ML estimates for possibly hypothetical materials (not first-principles results).

1. Y2Mn3Rh (space group R-3m): ML-r²SCAN absorption cross section per unit volume of a small sphere in water from 400 to 700 nm 16.5 μm²/μm³
2. Y14Sb4As2P3 (space group Immm): ML-r²SCAN absorption cross section per unit volume of a small sphere in water from 400 to 700 nm 15.5 μm²/μm³
3. Ca2Au4InAl3 (space group P-4m2): ML-r²SCAN absorption cross section per unit volume of a small sphere in water from 400 to 700 nm 25.1 μm²/μm³
4. MnC6Si4 (space group P-6m2): ML-r²SCAN absorption cross section per unit volume of a small sphere in water from 400 to 700 nm 7.86 μm²/μm³
5. YNb4O6 (space group Cmcm): ML-r²SCAN absorption cross section per unit volume of a small sphere in water from 400 to 700 nm 17.9 μm²/μm³
6. TiNbTlC (space group P-3m1): ML-r²SCAN absorption cross section per unit volume of a small sphere in water from 400 to 700 nm 12.0 μm²/μm³
7. Mg4Sc2CuAg8Au4 (space group R-3m): ML-r²SCAN absorption cross section per unit volume of a small sphere in water from 400 to 700 nm 26.0 μm²/μm³
8. RhGeSb (space group I4/mmm): ML-r²SCAN absorption cross section per unit volume of a small sphere in water from 400 to 700 nm 11.5 μm²/μm³
9. ZrRuIn5 (space group P4/mmm): ML-r²SCAN absorption cross section per unit volume of a small sphere in water from 400 to 700 nm 13.3 μm²/μm³
10. V2CoW (space group P4/mmm): ML-r²SCAN absorption cross section per unit volume of a small sphere in water from 400 to 700 nm 8.98 μm²/μm³
11. Zr2Co3Sb (space group P63/mmc): ML-r²SCAN absorption cross section per unit volume of a small sphere in water from 400 to 700 nm 11.8 μm²/μm³
12. Sn2Pt4InGe (space group Amm2): ML-r²SCAN absorption cross section per unit volume of a small sphere in water from 400 to 700 nm 15.8 μm²/μm³
13. LiMgZr3Ge3 (space group Pm): ML-r²SCAN absorption cross section per unit volume of a small sphere in water from 400 to 700 nm 12.7 μm²/μm³
14. Ti3Nb6In4C10 (space group P-6): ML-r²SCAN absorption cross section per unit volume of a small sphere in water from 400 to 700 nm 12.8 μm²/μm³
15. Lu18V6Pt3Se25 (space group P422): ML-r2SCAN+rVV10 absorption cross section per unit volume of a small sphere in water from 400 to 700 nm 10.6 μm²/μm³
16. Ti4Cr2Ir6Pd3 (space group Cmcm): ML-r²SCAN absorption cross section per unit volume of a small sphere in water from 400 to 700 nm 7.93 μm²/μm³